Machine-learning estimates, not calculations

Crystal; Theory; Remark; Interfacial work of separation [J m⁻²]
cubic GaSb(111)A deposited on hexagonal Li3P(10-10); estimated r²SCAN+rVV10; -; 1
V(110) coating on MgF2(100); estimated r²SCAN+rVV10; this method failed a lab check: a work of adhesion's change between two substrates; 0.8